Estimates, from a fitted model

For each compound: ML-estimated shear modulus [GPa]; ML-estimated melting point [kelvins]; ML-estimated Debye temperature Θ_D [K]
Ti3GaCN, 129 2283 655
ErCoIn5, 39.9 1211 250
MgAs2H4O4, 15.8 595 317
Gd2Se7Zr2, 31.6 1686 241
Au3Sn4, 20.5 679 163
Fe0.97Os0.03, 81 1703 449
Mn2.43Fe0.47Ca0.12Al1.18Ga0.8Si3O12, 81 1601 653
AlSiW, 126 2025 484